None of the values below was calculated or measured; each is a machine-learned estimate of what the named method would yield. Some random noise has been added.

For C-ended W2C(110) (ζ-Fe2N structure) coated with In(101), with 1.4e15 N atoms per square centimetre at the boundary (remark: this method has passed no lab check, and failed one on pairs that react), the interfacial work of separation expected from ML-estimated r2SCAN+rVV10 is 1.1 J/m2.
When an extra Cl atom between lattice sites at the Si(111) face beneath a layer of Er (remark: an idealized interface) is treated with ML-estimated r2SCAN, the dopant segregation energy is -7.2 eV.
The predicted interfacial segregation energy for the LaRh3/Ge(001) interface with an interstitial Al atom (remark: an idealized interface), using ML-estimated r2SCAN, is -2.6 eV.
ML-estimated HSE06 total binding energy (energy released on assembling the neutral cluster from isolated neutral defects) for the dopant-decorated vacancy GaZn2V in Ge: 2.8 eV.
The ML-estimated r2SCAN+rVV10 prediction for the relaxed work of separation (cost per unit area of detaching the film, with the impurity on the more favourable face) of CrB-type VB(111) covered first with C at a dose of 1.0e15 cm^-2 and then with Re(0001) (remark: this method has passed no lab check, and failed one on pairs that react) is 4.4 J/m2.
[ML-estimated HSE06] The defect binding energy (pair and separate parts all uncharged, positive means bound) for a defect pair in germanium with the Al interstitial next to one Ba atom in place of a host Ge atom is 2.9 eV.
Note on substitutional Re on the Cu site immediately neighbouring Nb substituting for Cu in Cu2O: binding energy (cost of moving the two defects far apart, all species neutral) with ML-estimated HSE06 is 3.4 eV.
We consider the Zn_i defect bound to a monovacancy with four N substituted in its first shell in silicon, for which the ML-estimated HSE06 neutral-interstitial binding energy is 1.3 eV.
[ML-estimated r2SCAN] The relaxed separation work (lower of the values for leaving the impurity on the film or on the substrate) for the In(101)-on-rock salt-type TaN(110) interface carrying an amount of Mn equivalent to 0.45 ML (remark: not checked against measurements) is 2.2 J/m2.
The ML-estimated HSE06 data give the interstitial trapping energy for Zr at an interstitial site trapped by the dopant-decorated vacancy Si2V in Ge (Fd-3m) (remark: all defects neutral) as 3.50 eV.
Using ML-estimated r2SCAN, we find that the segregation energy per atom (most stable interface position minus a position inside the semiconductor) for an extra C atom between lattice sites placed at the Nb3Ge-on-Ge(111) interface (remark: an idealized interface) is about -3.8 eV.
For the defect binding energy (pair and separate parts all uncharged, positive means bound) for Ca at a site normally held by Si as a nearest neighbour of Cu at a site normally held by Si in silicon, the ML-estimated HSE06 value is about 2.08 eV.
The ML-estimated HSE06 result for the defect-pair binding energy (all species neutral, positive for attraction) of SiGe containing S at a site normally held by Ge and Re at a site normally held by Si as nearest neighbours is 2.18 eV.
For a system consisting of Ag(001) in contact with FeB-type HfSi(111) across an interface containing B at 1/3 monolayer coverage (remark: this method has passed no lab check, and failed one on pairs that react), the ML-estimated r2SCAN+rVV10 film-substrate work of separation (including relaxation, with the impurity remaining on the surface where it is more stable) is 2.5 J/m2.
For an extra O atom between lattice sites held at a vacancy decorated with four Sn on adjacent substitutional sites in Ge (Fd-3m), we find the ML-estimated HSE06 sequential binding energy (energy with which the preformed neutral cluster holds one further neutral interstitial) to be about 1.3 eV.
For the nearest-neighbour configuration of substitutional Cl on the Ge site and an interstitial Ti atom in Ge, ML-estimated HSE06 gives the pair binding energy (neutral charge states, negative if unbound) as 2.45 eV.
